Estimated by a model fitted to DFT

Ir (111)/Y₂C (0001) | surrogate r²SCAN+rVV10 | work of separation: 4.42 J/m²
Pt₆Si₅ (001)/AuI (001) | surrogate r²SCAN+rVV10 (remark: this method failed a lab check: work of separation) | work of separation: 0.56 J/m²
V₃Sn (111)/LaSn₃ (111) | surrogate r²SCAN+rVV10 | work of separation: 2.77 J/m²
I4/m Hf5Te4(110) on R3m NiS(11-20) | surrogate r²SCAN+rVV10 | work of separation: 1.51 J/m²
Ru (101̄0)/TbTe (100) | surrogate r²SCAN+rVV10 | work of separation: 2.83 J/m²
TiSb₂ (112)/Co₂MnSi (110) | surrogate r²SCAN+rVV10 | work of separation: 2.47 J/m²
PbBr₂ (100)/MgTi₂O₅ (001) | surrogate r²SCAN+rVV10 | work of separation: 0.34 J/m²
W₅Si₃ (100)/Nb₃B₄ (001) | surrogate r²SCAN+rVV10 | work of separation: 3.04 J/m²
Pnma ThS2(100) on R-3m KBiS2(10-14) | surrogate r²SCAN+rVV10 | work of separation: 0.41 J/m²
SnWO₄ (010)/BiGaO₃ (010) | surrogate r²SCAN+rVV10 | work of separation: 1.24 J/m²
Cu3Au(111) on BaF2(110) (fluorite structure) | surrogate r²SCAN+rVV10 (remark: this method failed a lab check: a work of adhesion's change between two substrates) | work of separation: 0.41 J/m²
SrCuAs (0001)/CaAgAs (0001) | surrogate r²SCAN+rVV10 | work of separation: 1.86 J/m²
Ni₃C (101̄4)/Nb₂Se (100) | surrogate r²SCAN+rVV10 | work of separation: 2.86 J/m²
AgLaOS (001)/KO (111) | surrogate r²SCAN+rVV10 | work of separation: 0.85 J/m²
Fe (111)/cubic ZrO₂ (110) | surrogate r²SCAN+rVV10 (remark: this method failed a lab check: work of separation) | work of separation: 2.09 J/m²
ZnGa₂Se₄ (100)/CaTiO₃ (010) | surrogate r²SCAN+rVV10 | work of separation: 0.36 J/m²